Machine-learning estimates for real and hypothetical materials (not simulated directly)

orthorhombic Yb7LuC4O4 in Pmm2 by ML-HSE06 → estimated band gap 0.07 eV